Output of a DFT surrogate (not calculations)

We ran ML-r2SCAN+rVV10 on Mg (0001) on top of hexagonal GaN (101̄0) (remark: this method failed a lab check) and found that its work of separation is 1.88 J m⁻².
We ran ML-r2SCAN with HSE06 band edges on a substitutional carbon impurity at the oxygen site (C_O) in ZnGa₄ON₄ [Cmc2₁] (remark: further charges may be stable) and found that its ε(1-/0) − E_v is 1.34 eV.
When MgF₂ (110) on a PbTe (100) substrate is calculated with ML-r2SCAN+rVV10 with HSE06 band edges, the valence band discontinuity ΔE_v (positive if higher in MgF₂) is -6.40 eV.
We ran ML-r²SCAN on the CuSiSNb(021) surface [Cmce] and found that its surface formation energy is 0.95 J m⁻².